These calculated values have been blurred a little, so none is exact.

The approximate HSE06 functional places the E$_{m}$ along [0 1 0] for migration of the Ar interstitial in orthorhombic YF$_{3}$ (Pnma, no. 62, charge state 0) (remark: In r2SCAN another form that isn't compact lies up to 0.2 eV below the one that the barrier counts from) at about 0.11 eV.
Q: What is the approximate HSE06 E$_{mig}$ for 3D diffusion for vacancy-mediated Zn diffusion on the In sublattice in bixbyite In$_{2}$O$_{3}$ (Ia$\bar{3}$, no. 206, charge state -4) (remark: The guest and the vacancy have formal charges of one sign, so they may repel, and be kept together only by the definition)? A: 2.3 eV.
Approximate r2SCAN | migration of the F interstitial in rutile SnO$_{2}$ (P4$_{2}$/mnm, no. 136, charge state -1) | E$_{m}$ along [0 0 1] | 0.57 eV
Checked the approximate HSE06 E$_{mig}$ for 3D diffusion for migration of the Be interstitial in garnet Y$_{3}$Al$_{5}$O$_{12}$ (Ia$\bar{3}$d, no. 230, charge state +2) and got 1.13 eV.
In approximate r2SCAN, the E$_{mig}$ for 3D diffusion associated with migration of the B interstitial in MgO (charge state -1, unpaired electrons: 2) is 3.1 eV.
According to approximate HSE06, the E$_{mig}$ for 3D diffusion for migration of the F interstitial in AlAs (charge state -1) equals 1.49 eV.
For vacancy-mediated Sc diffusion on the Al sublattice in AlAs (charge state -3), the approximate r2SCAN E$_{mig}$ for 3D diffusion is about 1.97 eV.
According to approximate r2SCAN, the energy barrier for migration within the (0 0 1) plane for migration of the Na interstitial in wurtzite BeO (P6$_{3}$mc, no. 186, charge state +1) equals 0.6 eV.
